A fitted model's guesses for known or invented materials (not first-principles results).

We ran ML-r2SCAN+rVV10 on Pb(001)/Ti-terminated 211 MAX-structured Ti2GaC(0001) (remark: this method failed a lab check) and found that its ideal work of separation (W_sep) is 2.65 J/m2.
We ran ML-DD-RSH-CAM on substitutional Ga on the Ge site in ordered Ge0.4375Si0.5625 (Pm) (remark: further charges may be stable) and found that its acceptor ionization energy (0/1-) is 0.00 eV.
We ran ML-DFT-r2SCAN on a neutral S-site vacancy in Ga5S8 (gallium sulfide) (C2/m) (S-rich) and found that its formation energy is -0.28 eV.
We ran ML-r2SCAN+rVV10 with HSE06 band edges on an In-site vacancy in ordered In0.875Al0.125As (P-42m) (remark: further charges may be stable) and found that its E(1+/0) - E_VBM is 0.58 eV.
When Sr8As5H (I-4) is calculated with ML-r2SCAN+rVV10, the heat of formation is -1.30 eV atom⁻¹.
We ran ML-DFT-r2SCAN on the 4H-SiC(0001)–GdSi interface and found that its specific interfacial energy is 1.94 J/m2.
When substitutional Co on the Cd site in CdCu2SiTe2Se2 (Fmm2) is calculated with ML-DD-RSH-CAM (remark: further charges may be stable), the acceptor ionization energy (0/1-) is 1.25 eV.
We ran ML-DFT-r2SCAN on Bi2TiO5 (bismuth titanium oxide) (P21/c) and found that its εs is 28.5.
When glassy Mg0.39Al0.3Si0.21Ti0.1O0.92N0.36 is calculated with ML-DFT-r2SCAN (remark: a learned potential made the glass), the form. energy is -2.44 eV atom⁻¹.
When Ba3Al2BiSb4 (barium aluminum bismuth antimonide) (R3m) is calculated with ML-r2SCAN+rVV10, the estimated energy band gap is 0.00 eV.
When the Mn-Fe-Rh compound MnFe2Rh9 (P4/mmm) is calculated with ML-DFT-r2SCAN, the ωp is 4.44 eV.
We ran ML-DFT-HSE06 on interstitial P in ordered In0.5Al0.5P (R3m) (remark: further charges may be stable) and found that its acceptor ionization energy (0/1-) is 1.20 eV.
We ran ML-r2SCAN+U+rVV10 on Ni15O28 (nickel oxide) (P-1) (remark: without LO-TO splitting) and found that its top zone-centre optical mode is 751 cm^-1.
When Ba2PN3 (P-1) is calculated with ML-DFT-r2SCAN (remark: without LO-TO splitting), the top zone-centre optical mode is 994 cm^-1.
We ran ML-DFT-r2SCAN on PtCuSi (platinum copper silicide) (C2/m) and found that its estimated energy band gap is 0.00 eV.
When Ho2CuGe3 (holmium copper germanide) (P3m1) is calculated with ML-DFT-r2SCAN (remark: 4f levels left out), the estimated energy band gap is 0.00 eV.
We ran ML-DFT-r2SCAN on Ga and Zn on each other's sites in Zn4FeGaO7 (P63/mmc) (charge: 0) and found that its antisite pair formation energy (nearby sites) is -0.16 eV.
When the AlGaN2(0001)–MoRh3 interface is calculated with ML-r2SCAN with HSE06 band edges (remark: this method failed a lab check), the n-type Schottky barrier height is 2.43 eV.
When a Si channel with an a-Zr0.7Ti0.3O2 dielectric is calculated with ML-r2SCAN with hybrid band edges, after melting in r2SCAN (remark: this method failed a lab check), the electron barrier height is 0.65 eV.
When Pa2O4Te (R-3m) is calculated with ML-r2SCAN+rVV10, the estimated energy band gap is 0.06 eV.
We ran ML-r2SCAN+rVV10 on the (103) surface of Ti4Ni3Ru (P4/mmm) and found that its workfunction is 4.14 eV.
We ran ML-r2SCAN+rVV10 on amorphous Zn7Se28Te65 (remark: a learned potential made the glass) and found that its energy of formation from the elements is 0.03 eV atom⁻¹.
We ran ML-r2SCAN+rVV10 on CrS2 (chromium sulfide) (Ama2) and found that its heat of formation is -0.70 eV atom⁻¹.
We ran ML-DFT-r2SCAN on amorphous Fe69B22Ta9 (remark: a learned potential made the glass; the modulus is about 15% above a fully relaxed glass's) and found that its E-modulus is 181 GPa.
When glassy La42Se47S11 (at.%) is calculated with ML-r2SCAN+rVV10 (remark: a learned potential made the glass), the energy of formation from the elements is -2.03 eV atom⁻¹.
We ran ML-DFT-r2SCAN on glassy Ge41Te46S13 (at.%) (remark: a learned potential made the glass) and found that its total dielectric constant (electronic + ionic) is 24.2.
We ran ML-r2SCAN+rVV10 with HSE06 band edges on monolayer α-In2Se3 (octahedral In down) on Sn(100) (remark: this method failed a lab check) and found that its n-type Schottky barrier height is -0.46 eV.
When substitutional Hf on the Zr site in Pb3ZrTi2O9 (lead zirconium titanium oxide) (Cm) is calculated with ML-DD-RSH-CAM (remark: further charges may be stable), the E(1+/0) - E_VBM is 0.30 eV.
We ran ML-DFT-r2SCAN on a CaTa electrode on a-ZrO2 (remark: a learned potential made the glass) and found that its unrelaxed work of adhesion is 3.24 J/m2.
When Mg3AuZn2 (P4/mmm) is calculated with ML-DFT-r2SCAN, the estimated energy band gap is 0.00 eV.
We ran ML-r2SCAN with HSE06's shift on amorphous Si61Te39 oxide (remark: a learned potential made the glass; this method failed a lab check) and found that its estimated Tauc gap is 3.93 eV.
When a (100)-oriented Be4LiBN4 surface (Pmmn) is calculated with ML-DFT-r2SCAN, the surface energy is 1.00 J/m2.